- HfU2Cu4Te2 (Pna2_1), Va_Te (q = 0) defect, Te-rich limit: ML-r²SCAN energy of formation 3.5 eV
- interface of GaAs with Co, (001) orientation, at the in-plane lattice constant of GaAs: ML-HSE06 with spin–orbit coupling (remark: this method failed a lab check) Ev(GaAs) - Ev(Co) 0.4 eV
- ZnHgSi2P4 (P3), (0001) slab: ML-r²SCAN E_vac − E_VBM 5.3 eV
- LaMn6GaGe5 (Amm2), (010) surface: ML-r²SCAN E_surf 1.1 J/m^2
- Sr2AuAs (Fm-3m): ML-r2SCAN and r2SCAN+rVV10 ion-clamped dielectric constant 21
- Sr2GaBi4Te2Rh9 (P3m1): ML-r²SCAN ωp 3.1 eV
- Sc6Al2ON (Fm-3m): ML-r²SCAN ωp 3.1 eV
- CdCr2O4 (P2_1/c), Va_O defect, at the chemical potential limit most favorable to the defect: ML-r2SCAN with HSE06 band edges (remark: further charges may be stable) E_form (EF at midgap) 1.7 eV
- Tc3F8 (Cc): ML-r2SCAN+U+rVV10 conduction-band effective mass 25 m_0
- KTlCoO3 (P-1): ML-r2SCAN+U formation energy -1.2 eV/atom
- cubic HfO2(111) deposited on InSe(0001) (P-6m2): ML-r2SCAN+rVV10 with HSE06 band edges Ev(HfO2) - Ev(InSe) -2.0 eV
- NiSi2(111) contact to single-layer PtSe2: ML-r2SCAN+rVV10 unrelaxed separation energy per unit area 0.7 J/m^2
- Zn0.75Mg0.25Se/In0.9375Ga0.0625P on InP(001): ML-HSE06 with spin–orbit coupling (remark: this method failed a lab check) Ec(In0.9375Ga0.0625P) - Ec(Zn0.75Mg0.25Se) -0.4 eV
- NiSrNBr (R-3m), (01-18) slab: ML-r2SCAN+rVV10 E_vac − E_VBM 3.9 eV
- AgSbSe2 (R-3m), F_Se defect: ML-r2SCAN with HSE06 band edges (remark: further charges may be stable) trap level Et − Ev (+/0) 0.4 eV
- Lu2O3/single-layer MoS2 gate stack: ML-r2SCAN with hybrid band edges, after melting in r2SCAN (remark: this method failed a lab check) CBO (Lu2O3 relative to MoS2) 3.2 eV
- NaNbF6 (P42/mcm): ML-r²SCAN effective mass (holes) 11 m_0
- amorphous H37Te63 (mass density 2.067 g cm⁻³): ML-r²SCAN (remark: a learned potential made the glass) DC dielectric constant 23
- ZrGeAl (Amm2): ML-r²SCAN bulk elastic modulus 115 GPa
- Ba3Ru2P4 (Cm), Ba–Ru antisite pair, charge: 0: ML-r²SCAN close anti-site pair energy 4.1 eV
- Ba3La2Sb4 (P4_1), Va_La migration, ion charge: 2, path: the easiest: ML-HSE06 on a learned potential's paths activation energy for migration 1.5 eV
- AgHgSe (C2/m): ML-r2SCAN+rVV10 effective mass (holes) 0.5 m_0
- P63/mmc Ti2AlC(0001) on P4/nmm CaHCl(001): ML-r2SCAN+rVV10 (remark: this method failed a lab check) interfacial work of separation 1.0 J/m^2
- Gd3ZnIn (Cmcm): ML-r²SCAN ωp 2.4 eV